Estimates for ideal, clean interfaces

Formula	Method	Remark	Interfacial work of separation [J/m²]
tetragonal zirconia-type ZrO2(001) covered by Sb(0001)	ML-r²SCAN+rVV10	this method failed a lab check: a work of adhesion's change between two substrates	0.4
Pt2Si(101) grown on ZrSi2(021)	ML-r²SCAN+rVV10	-	2.5
monoclinic MoO2(010) grown on Rb2O(110)	ML-r²SCAN+rVV10	this method failed a lab check: work of separation	1.1
Fm-3m Cu(100) on R-3m RbSmSe2(10-14)	ML-r²SCAN+rVV10	this method failed a lab check: work of separation	1
Pd-terminated PdCoO2(0001) covered by Pb(001)	ML-r²SCAN+rVV10	this method has passed no lab check, and failed one on pairs that react	3.1
PbTe(110) grown on BaHBr(001)	ML-r²SCAN+rVV10	-	0.4
SrRuO3(100) grown on NbGa3(001)	ML-r²SCAN+rVV10	-	2.5
I-4 Cu2ZnGeTe4(100) on I4/mmm SnF4(001)	ML-r²SCAN+rVV10	-	0.3
YTaO4(010) covered by Ti(0001)	ML-r²SCAN+rVV10	this method failed a lab check: a work of adhesion's change between two substrates	2.2
hexagonal YSi2(11-20) grown on α-W(111)	ML-r²SCAN+rVV10	-	3.5
WB(110) covered by Pb(001)	ML-r²SCAN+rVV10	this method has passed no lab check, and failed one on pairs that react	1.5
NiSi2(111) grown on BaAu2P4(001)	ML-r²SCAN+rVV10	this method failed a lab check: work of separation	1.6
InTaO4(010) grown on AlInN2(010) [wurtzite (10-10)]	ML-r²SCAN+rVV10	-	2.4
P6/mmm CoSn(0001) on Fm-3m Na2S(111)	ML-r²SCAN+rVV10	this method failed a lab check: work of separation	0.5
CaAl4O7(110) grown on ferroelectric orthorhombic HfO2(100)	ML-r²SCAN+rVV10	-	2.4
Ba3SnO(111) grown on Cs2TeBr6(111)	ML-r²SCAN+rVV10	this method failed a lab check: work of separation	1.5
Fm-3m Cu(100) on Pm-3m ZrRu(100)	ML-r²SCAN+rVV10	-	3.5
Ti5Se4(100) grown on CdCl2(0001)	ML-r²SCAN+rVV10	this method failed a lab check: work of separation	0.2
YB2(10−11) covered by Ru(0001)	ML-r²SCAN+rVV10	this method has passed no lab check, and failed one on pairs that react	3.9
I4/mmm WSi2(110) on P4/mmm PdHg(110)	ML-r²SCAN+rVV10	-	2.8
Pm-3m MgPd(100) on P6/mmm CoSn(0001)	ML-r²SCAN+rVV10	-	3
TiSi2(001) (Cmcm) grown on CaO(100)	ML-r²SCAN+rVV10	this method failed a lab check: work of separation	0.9
P-6m2 InSe(0001) on R-3m Ba2PCl(0001)	ML-r²SCAN+rVV10	-	0.2
VRh3(110) grown on Au(111)	ML-r²SCAN+rVV10	-	3.3
Ti3AlN(110) grown on Mo3Te4(01-12)	ML-r²SCAN+rVV10	-	2.3
V2AlC(10-10) grown on MgSb2O6(101)	ML-r²SCAN+rVV10	this method failed a lab check: work of separation	2.1
FeAl6(111) grown on Pt2Si(101)	ML-r²SCAN+rVV10	-	2.9
Pm-3m ZrRu(100) on P4/nmm WO3(001)	ML-r²SCAN+rVV10	this method failed a lab check: work of separation	2.8
Y2BiO2(103) grown on LiGa(110)	ML-r²SCAN+rVV10	-	1
Na(100) grown on Dy(10-10)	ML-r²SCAN+rVV10	-	0.8
Na2O(110) covered by Al(001)	ML-r²SCAN+rVV10	this method failed a lab check: a work of adhesion's change between two substrates	1.5
BaMoO4(101) grown on wurtzite CuI(10-10)	ML-r²SCAN+rVV10	-	0.4